Properties predicted by machine learning for materials that may not exist (not simulated directly).

crystal & space group & method & abs(P(E$_{F}$)) [%] \\
\hline
In1 Os2 Ta1 & Fm$\bar{3}$m, #225 & ML-r2SCAN+rVV10 & 1.9 \\
Ce1 Co1 Ge3 & I4mm, #107 & ML-r2SCAN & 1.0 \\